Ga<sub>2</sub>BP (I-42d, #122), interstitial fluorine | an ML model of the study of a defect (r2SCAN, against HSE06's band edges) (remark: further charges may be stable) | E<sub>f</sub>(defect) at E<sub>F</sub> = (E<sub>V</sub> + E<sub>C</sub>)/2 for the most favorable chemical potentials 2.06 eV
ordered Ge<sub>0.5</sub>Si<sub>0.5</sub> (R-3m, #166), germanium vacancy, Δμ at the growth limit of lowest defect ΔH<sub>f</sub> | ML-r2SCAN with HSE06 band edges (remark: further charges may be stable) | defect formation energy at mid-gap 3.10 eV
niobia (Nb<sub>2</sub>O<sub>5</sub>) (C2/m, #12), interstitial lead | an ML model of the study of a defect (r2SCAN, against HSE06's band edges) (remark: further charges may be stable) | E<sub>f</sub>(defect) at E<sub>F</sub> = (E<sub>V</sub> + E<sub>C</sub>)/2 for the most favorable chemical potentials 0.04 eV
Sr<sub>2</sub>Be<sub>3</sub>Hg<sub>3</sub>S<sub>8</sub> (P4/n, #85), mercury self-interstitial, Δμ at the growth limit of lowest defect ΔH<sub>f</sub> | ML-r2SCAN+rVV10 with HSE06 band edges (remark: further charges may be stable) | defect formation energy at mid-gap 1.76 eV
Mg<sub>2</sub>Cd<sub>2</sub>Te<sub>3</sub>S (C2, #5), magnesium vacancy, Δμ at the growth limit of lowest defect ΔH<sub>f</sub> | ML-r2SCAN+rVV10 with HSE06 band edges (remark: further charges may be stable) | defect formation energy at mid-gap 1.52 eV
C2H7N4SBr (P-1), Se on Br's site, in the growth that favours it most | ML-r2SCAN with HSE06 band edges (remark: further charges may be stable) | defect formation energy at mid-gap 0.87 eV
Ag6SiO4(SO4) (I41/amd), Pd on Si's site | an ML model of the study of a defect (r2SCAN, against HSE06's band edges) (remark: further charges may be stable) | E<sub>f</sub>(defect) at E<sub>F</sub> = (E<sub>V</sub> + E<sub>C</sub>)/2 for the most favorable chemical potentials 3.18 eV
Cu1 S3 Sn1 Y1 (Ama2, #40), As_S, in the growth regime where the defect forms most readily | ML-r2SCAN with HSE06 band edges (remark: further charges may be stable) | defect formation energy at mid-gap 0.79 eV